# Surrogate-model predictions for real and hypothetical materials (not first-principles results)

We ran ML-RPBE on a (120)-oriented Sn1 Zr3 surface (space group I-4) and found that its ΔE_H (RPBE) is -1.12 eV.
We ran an ML model of the study of adsorption in HSE06+D4 (starting from r2SCAN's structures) on the (011) surface of Cu2Mo2O5 (space group P-1) and found that its adsorption energy of hydrogen from HSE06 with the D4 dispersion correction is -0.34 eV.
We ran ML-r2SCAN on a (130)-oriented Ni1 Pd1 Y1 surface (space group Cmcm) and found that its r²SCAN adsorption energy of H<sub>2</sub>O is -0.88 eV.
When a (100)-oriented Pb1 S7 Ta2 surface (space group C2/m) is calculated with an ML model of the study of adsorption in HSE06 (starting from r2SCAN's structures), the CH<sub>3</sub> adsorption energy (HSE06) is 0.94 eV.
When a (001)-oriented Ge1 H1 Sb1 Si1 surface (space group P4/nmm) is calculated with ML-RPBE, the ΔE_N (RPBE) is 1.31 eV.
We ran ML-RPBE on a (101)-oriented Cr1 Hf1 Si1 surface (space group Pnma) and found that its ΔE_C (RPBE) is 1.05 eV.
When the (10-14) facet of Dy<sub>2</sub>W<sub>3</sub>O<sub>12</sub> (dysprosium tungstate) (space group R-3c) is calculated with an ML model of the study of adsorption in HSE06+D4 (starting from r2SCAN's structures), the E<sub>ads</sub> of CO (HSE06+D4) is -0.49 eV.
When a (210)-oriented As2 Cr1 Fe1 surface (space group Pmn2<sub>1</sub>) is calculated with ML-r2SCAN, the r²SCAN ΔE<sub>ads</sub>(O) is -0.10 eV.
When the (001) surface of MnGe17O18 (space group Pmmm) is calculated with ML-RPBE, the ΔE_N (RPBE) is 1.44 eV.
When the (010) surface of ZrTa6TiCoRh6 (space group Immm) is calculated with ML-r2SCAN, the r²SCAN ΔE<sub>ads</sub>(H) is -0.95 eV.
When a (001)-oriented Ba1 Cr3 N1 surface (space group P-4m2) is calculated with an ML model of the study of adsorption in HSE06 (starting from r2SCAN's structures), the CH<sub>3</sub> adsorption energy (HSE06) is 0.40 eV.
When a (100)-oriented Ba2 Fe1 Ir2 Mg3 Sr2 surface (space group I-4) is calculated with ML-RPBE, the ΔE_N (RPBE) is -0.78 eV.
We ran ML-RPBE on a (100)-oriented Ir1 V1 surface (space group Pm-3n) and found that its ΔE_O (RPBE) is -1.69 eV.
We ran ML-RPBE on a (010)-oriented Cu2 La3 Rh1 surface (space group Cmcm) and found that its ΔE_H (RPBE) is -0.53 eV.
When a (001)-oriented La4 Nd2 Pt3 Ru3 Si6 surface (space group P-4m2) is calculated with ML-RPBE, the E<sub>ads</sub> of CH<sub>3</sub> (RPBE) is 0.67 eV.
When a (01-12)-oriented Co1 N10 Ta5 V1 Y2 surface (space group P-3m1) is calculated with an ML model of the study of adsorption in HSE06+D4 (starting from r2SCAN's structures), the adsorption energy of nitrogen from HSE06 with the D4 dispersion correction is -0.78 eV.
We ran ML-r2SCAN on a (11-20)-oriented Ba21 Ca3 Hg24 La16 surface (space group P3m1) and found that its r²SCAN adsorption energy of H<sub>2</sub>O is -0.90 eV.
When a (001)-oriented Au1 Ni2 Pb4 Pd7 surface (space group P4/nbm) is calculated with an ML model of the study of adsorption in HSE06 (starting from r2SCAN's structures), the E<sub>ad</sub> of H using HSE06 is -0.16 eV.
When a (111)-oriented Cu5 S8 surface (space group F-43m) is calculated with an ML model of the study of adsorption in HSE06+D4 (starting from r2SCAN's structures), the adsorption energy of fluorine from HSE06 with the D4 dispersion correction is 0.56 eV.
We ran an ML model of the study of adsorption in HSE06 (starting from r2SCAN's structures) on a (100)-oriented Ac2 Cd1 O4 surface (space group Fd-3m) and found that its E<sub>ad</sub> of S using HSE06 is 0.22 eV.
We ran an ML model of the study of adsorption in HSE06+D4 (starting from r2SCAN+rVV10's structures) on a (010)-oriented B10 Be3 Lu1 Rh6 Ta1 surface (space group Cmmm) and found that its adsorption energy of hydrogen from HSE06 with the D4 dispersion correction is -0.56 eV.
We ran ML-r2SCAN on the (101) surface of Sc4V4Fe3Si4C3 (space group P422) and found that its r²SCAN ΔE<sub>ads</sub>(H) is -1.14 eV.
When a (010)-oriented Cu2 Ge1 Se2 Te1 surface (space group Imm2) is calculated with ML-RPBE, the ΔE_S (RPBE) is 0.87 eV.
When a (110)-oriented Ni3 Pd1 Ta4 surface (space group P-4m2) is calculated with ML-RPBE, the ΔE_H (RPBE) is -0.78 eV.